# Values estimated by a neural network for materials that may not exist (not calculations)

We ran ML-DFT-r2SCAN on HfN2Sr (R-3m) and found that its ε_inf is 9.

We ran an ML model of a learned potential on amorphous Sr-Si-Ta-O (cation ratio Sr:Si:Ta = 47:28:25) and found that its volumetric mass density is 4.9 g/cc.

When Th13O14Te12 (P4/nmm) is calculated with ML-DFT-HSE06, the estimated band gap is 0.9 eV.

When CuFe3Al2 (P-3m1) is calculated with ML-DFT-r2SCAN, the modulus of rigidity is 57 GPa.